compound, space group, system, functional, surface energy [J m-2]
TiTaMo, "P3m1, #156", (11-22) surface plane, ML-r2SCAN meta-GGA, 2.65
Dy6InS4, Cmcm, (110) surface, ML-r2SCAN meta-GGA, 1.07
Mg2SiTe4, "I-4, #82", (102) surface plane, ML-r2SCAN+rVV10, 0.52
Y2Al, I4/mcm, (321) surface, ML-r2SCAN meta-GGA, 1.15